Rough figures, taken from calculations and perturbed at random

ferroelectric orthorhombic HfO2, C_{O}–Y_{Hf} pair by approximate HSE06 => double acceptor level (−/2−) above Ev 3.42 eV